Surrogate-model predictions

Task: estimate the ML-predicted r2SCAN+rVV10 result for ZrTe (10-10) (P-6m2) deposited on RuSe2 (100) (Pa-3) (remark: this method failed a lab check: work of separation).
Answer: interface separation energy 0.46 J/m²

Q: What does ML-predicted r2SCAN+rVV10 give for R-3m Ba3P2O8(0001) on R-3 La4Ti3O12(0001)?
A: The interface separation energy is 1.39 J/m².

Task: estimate the ML-predicted r2SCAN+rVV10 result for Pnma CoB(210) on Fm-3m LaH2(110).
Answer: interface separation energy 2.04 J/m²

Q: What does ML-predicted r2SCAN+rVV10 give for Pm-3m YZn(111) on P63/mmc ZrNi3(0001)?
A: The interface separation energy is 3.64 J/m².

Q: What does ML-predicted r2SCAN+rVV10 give for CuSe2 (010) (Pnnm) deposited on Ni2Si (001) (Pnma)?
A: The interface separation energy is 2.11 J/m².

Task: estimate the ML-predicted r2SCAN+rVV10 result for Cu (110) (Fm-3m) deposited on BaAl2O4 (0001) (P6322) (remark: this method failed a lab check: work of separation).
Answer: interface separation energy 1.44 J/m²

Q: What does ML-predicted r2SCAN+rVV10 give for P63/mcm Y5Ge3(10-10) on P63/mcm Y5Si3(10-10)?
A: The interface separation energy is 3.18 J/m².

Task: estimate the ML-predicted r2SCAN+rVV10 result for Sr2Nb2O7 (010) (Cmc21) deposited on Cu2GeSe3 (010) (Cc).
Answer: interface separation energy 0.76 J/m²

Q: What does ML-predicted r2SCAN+rVV10 give for Fm-3m YSe(100) on Fm-3m Co2MnSn(100)?
A: The interface separation energy is 2.69 J/m².

Q: What does ML-predicted r2SCAN+rVV10 give for NaCl (110) (Fm-3m) deposited on ZrO2 (100) (P42/nmc)?
A: The interface separation energy is 0.55 J/m².

Task: estimate the ML-predicted r2SCAN+rVV10 result for TiAl3 (001) (I4/mmm) deposited on MgAu (100) (Pm-3m).
Answer: interface separation energy 2.7 J/m²

Q: What does ML-predicted r2SCAN+rVV10 give for ZnAs (100) (Pbca) deposited on BN (110) (F-43m)?
A: The interface separation energy is 0.48 J/m².

Q: What does ML-predicted r2SCAN+rVV10 give for RbTmO2 (0001) (R-3m) deposited on CsCuO (010) (Cmcm)?
A: The interface separation energy is 0.63 J/m².

Q: What does ML-predicted r2SCAN+rVV10 give for InF3 (0001) (R-3c) deposited on AgCoO2 (0001) (P63/mmc)?
A: The interface separation energy is 1 J/m².

Q: What does ML-predicted r2SCAN+rVV10 give for CsCl (100) (Pm-3m) deposited on BiGaO3 (001) (Pcca)?
A: The interface separation energy is 0.52 J/m².

Q: What does ML-predicted r2SCAN+rVV10 give for I4/mmm In(001) on F-43m CdSe(100) (remark: this method failed a lab check: work of separation)?
A: The interface separation energy is 0.67 J/m².

Q: What does ML-predicted r2SCAN+rVV10 give for Cu3Au(111) on BaWO4(101) (scheelite structure) (remark: this method failed a lab check: a work of adhesion's change between two substrates)?
A: The work of interfacial separation per unit area is 0.52 J/m².

Q: What does ML-predicted r2SCAN+rVV10 give for HfB2 (11-20) (P6/mmm) deposited on Ga2O3 (01-12) (R-3c) (remark: this method failed a lab check: work of separation)?
A: The interface separation energy is 2.74 J/m².

Task: estimate the ML-predicted r2SCAN+rVV10 result for MoO2 (001) (P42/mnm) deposited on Mo3Ge (100) (Pm-3n).
Answer: interface separation energy 3.36 J/m²

Task: estimate the ML-predicted r2SCAN+rVV10 result for GeTe (110) (Fm-3m) deposited on PbTiO3 (100) (P4mm).
Answer: interface separation energy 0.6 J/m²

Q: What does ML-predicted r2SCAN+rVV10 give for ZrGe (001) (Pnma) deposited on SrGa2Te4 (110) (Cccm) (remark: this method failed a lab check: work of separation)?
A: The interface separation energy is 1.17 J/m².

Q: What does ML-predicted r2SCAN+rVV10 give for Fm-3m Li2Se(111) on Fm-3m MnS(100)?
A: The interface separation energy is 0.56 J/m².

Task: estimate the ML-predicted r2SCAN+rVV10 result for Ta3Al2C (100) (P4132) deposited on HfZrO4 (001) (P-1) [baddeleyite (001)] (remark: this method failed a lab check: work of separation).
Answer: interface separation energy 2.49 J/m²

Task: estimate the ML-predicted r2SCAN+rVV10 result for Ta2GaC (0001) (P63/mmc) deposited on CaAl4O7 (100) (C2/c) (remark: this method failed a lab check: work of separation).
Answer: interface separation energy 2.05 J/m²

Task: estimate the ML-predicted r2SCAN+rVV10 result for ZnCO3 (10-14) (R-3c) deposited on MgCO3 (10-14) (R-3c).
Answer: interface separation energy 1.37 J/m²

Task: estimate the ML-predicted r2SCAN+rVV10 result for P63/mmc Lu(10-11) on I4/mcm TiSb2(112).
Answer: interface separation energy 2.55 J/m²

Q: What does ML-predicted r2SCAN+rVV10 give for InTe (111) (Fm-3m) deposited on Gd2BiO2 (103) (I4/mmm)?
A: The interface separation energy is 0.74 J/m².

Q: What does ML-predicted r2SCAN+rVV10 give for MnIr (110) (P4/mmm) deposited on CuCrO2 (1-102) (R-3m) (remark: this method failed a lab check: work of separation)?
A: The interface separation energy is 2 J/m².

Task: estimate the ML-predicted r2SCAN+rVV10 result for ZnAl2O4 (100) (Fd-3m) deposited on NdB3O6 (10-1) (C2/c).
Answer: interface separation energy 1.83 J/m²

Task: estimate the ML-predicted r2SCAN+rVV10 result for NbB (001) (Cmcm) deposited on MgO (100) (Fm-3m) (remark: this method failed a lab check: work of separation).
Answer: interface separation energy 1.47 J/m²

Task: estimate the ML-predicted r2SCAN+rVV10 result for Cd (0001) deposited on cubic perovskite-structured KMgF3 (110) (remark: this method failed a lab check: a work of adhesion's change between two substrates).
Answer: work of interfacial separation per unit area 0.36 J/m²

Q: What does ML-predicted r2SCAN+rVV10 give for Zn (0001) (P63/mmc) deposited on C (111) (Fd-3m) (remark: this method failed a lab check: work of separation)?
A: The interface separation energy is 3.11 J/m².